Estimates, from a fitted model

For each compound: ML-estimated heat of formation [eV per atom]; ML-estimated thermal conductivity [W/(m K)]; ML-estimated bulk modulus [GPa]; ML-estimated Debye temperature [kelvins]
Ce0.92Hf0.08O2 | -3.79, 8.4, 200, 450
CdCo2 | 0.15, 28.5, 130, 290
Fe2(SO4)3(K2O)9 | -1.95, 1.37, 39, 300
Cr1.85Fe0.15O3 | -2.31, 10.5, 220, 670
CuI2 | -0.23, 1.48, 18, 130
K2MnSe4 | -0.90, 1.07, 18, 170
Ca12Mo3N14 | -1.09, 4.94, 90, 450
Ca2Zn4SnF14 | -3.03, 1.45, 76, 340
P63/m LuBr3 | -2.12, 1.44, 18, 130
Fd-3m Lu2Mo2O7 | -2.88, 3.31, 190, 450
CrC6S6 | 0.24, 3.74, 14, 220
Cl0.75Cu2.25NPd0.175 | 0.02, 2.00, 74, 240
Ca2O6 | -1.69, 2.62, 79, 490
YFeS3 | -1.47, 1.93, 72, 320
Ti3Pd5 | -0.60, 11.6, 160, 270
Ti0.7Zr0.3O2.01H0.02 | -3.39, 3.13, 180, 600
Y5Co2 | -0.16, 1.36, 49, 230
BaReF9 | -2.72, 0.97, 25, 210
AlSiW | -0.30, 16.5, 190, 480
Al2GeO5 | -2.93, 8.5, 160, 720
BeNbBr5Cl2 | -1.17, 0.97, 10, 140
Sc2Ni | -0.38, 3.41, 80, 310
Ir3S2 | -0.20, 31.9, 210, 300
Na3VCO6 | -2.13, 1.75, 43, 400
C2/c TmSbO4 | -2.71, 4.56, 170, 420
Rb6Mg4Sn2C3O17 | -2.24, 1.54, 61, 360
Si0.3O0.7 | -3.04, 6.5, 41, 580
Rb2TbCdH7 | -0.35, 1.28, 24, 250
Pnma BaCe0.96Y0.04O2.975 | -3.53, 2.94, 110, 370
Ce3Zn | -0.19, 6.8, 27, 150
Rb2As4O11 | -1.64, 3.05, 64, 370
Cd3Se2Br2 | -0.84, 0.85, 28, 150